ML-r2SCAN+rVV10 predicts that AgBiOsAu [Pmmm] has a shear wave velocity of 1.41 km/s.

ML-r2SCAN meta-GGA gives Ta4V3Ni6 [R-3m] a shear wave velocity of 3.04 km/s.

ML-r2SCAN+rVV10 gives C14H4N4Cl6 [P-1] a shear wave velocity of 1.74 km/s.

ML-r2SCAN meta-GGA gives Au7Al3 [C2/m] a shear wave velocity of 1.27 km/s.

ML-r2SCAN meta-GGA predicts that Ca8In2B [C2/m] has a shear wave velocity of 2.63 km/s.

ML-r2SCAN meta-GGA predicts that La5Ga4 [C2/m] has a shear wave velocity of 1.83 km/s.

ML-r2SCAN meta-GGA gives Tb2RhNbGe2 [Pmc21] a shear wave velocity of 2.49 km/s.

ML-r2SCAN meta-GGA predicts that Sr3PdAg2 [P4/mmm] has a shear wave velocity of 1.71 km/s.

ML-r2SCAN meta-GGA predicts that TiNi2U [Fm-3m] has a shear wave velocity of 1.75 km/s.

ML-r2SCAN meta-GGA predicts that CeZrGePd9 [P4/mmm] has a shear wave velocity of 2.43 km/s.

ML-r2SCAN meta-GGA predicts that Na3AuAl2 [Fd-3m] has a shear wave velocity of 2.26 km/s.

ML-r2SCAN meta-GGA predicts that NiPd2Cu [R-3m] has a shear wave velocity of 2.46 km/s.

ML-r2SCAN meta-GGA gives Y3MgAl2 [P-3m1] a shear wave velocity of 3.23 km/s.

ML-r2SCAN meta-GGA predicts that Rh3In3Zn [R-3m] has a shear wave velocity of 2.29 km/s.

ML-r2SCAN meta-GGA gives ZrIrAu [Pm] a shear wave velocity of 2.03 km/s.

ML-r2SCAN meta-GGA predicts that ScAgAuZn [F-43m] has a shear wave velocity of 1.49 km/s.

ML-r2SCAN meta-GGA predicts that La3HGeS7 [P63] has a shear wave velocity of 2.63 km/s.

ML-r2SCAN meta-GGA predicts that Zr2SbAs [P63/mmc] has a shear wave velocity of 3.02 km/s.

ML-r2SCAN+U predicts that Zn2MnTa2O8 [C2/c] has a shear wave velocity of 2.68 km/s.

ML-r2SCAN+U predicts that Rb2V6S13 [C2/m] has a shear wave velocity of 2.14 km/s.

ML-r2SCAN meta-GGA gives Nb2ZnAl5 [P4/mmm] a shear wave velocity of 4.53 km/s.

ML-r2SCAN meta-GGA gives SmAg8Ni4 [I4/mmm] a shear wave velocity of 1.97 km/s.

ML-r2SCAN meta-GGA predicts that Ba2Ga5Sn3 [P-4m2] has a shear wave velocity of 1.84 km/s.

ML-r2SCAN meta-GGA gives Y7Mg3InAg6 [P4mm] a shear wave velocity of 2.17 km/s.

ML-r2SCAN meta-GGA predicts that AgTiS2 [R-3m] has a shear wave velocity of 2.21 km/s.

ML-r2SCAN+rVV10 gives InThTe4 [C2/m] a shear wave velocity of 1.56 km/s.

ML-r2SCAN meta-GGA gives Cr10Cu7Te5S12 [Pm] a shear wave velocity of 2.47 km/s.

ML-r2SCAN meta-GGA predicts that Ti2VMo2 [R-3m] has a shear wave velocity of 2.76 km/s.

ML-r2SCAN+rVV10 predicts that Ga2SbAs3 [P3m1] has a shear wave velocity of 2.47 km/s.

ML-r2SCAN meta-GGA gives CaAgAu3 [Cmcm] a shear wave velocity of 1.22 km/s.

ML-r2SCAN+rVV10 predicts that BiGa2S4 [P4/nnc] has a shear wave velocity of 2.15 km/s.

ML-r2SCAN meta-GGA gives NiGaCr4S8 [F-43m] a shear wave velocity of 3.49 km/s.